These calculated values have been blurred a little, so none is exact

alpha-alumina (space group R-3c), complex formed by a Si-on-Al substitution and a Zn-on-Al substitution by approximate HSE06 (remark: some electrons of Si_Al–Zn_Al(-4) may be the host's own; Si_Al–Zn_Al(-4) may not be converged) → (-2/-4) level relative to the valence band maximum 8.54 eV